At the ML-DFT-r2SCAN level, intermetallic Ho$_{5}$Sc$_{3}$Ti$_{2}$Os$_{5}$ (space group I$\bar{4}$m2) shows an average linear thermal expansion coefficient at room temperature of 7.7 10⁻⁶/K.

At the ML-DFT-r2SCAN level, Bi$_{2}$Si$_{3}$O$_{9}$ (space group P6$_{3}$/m) shows an average linear thermal expansion coefficient at room temperature of 4.8 10⁻⁶/K.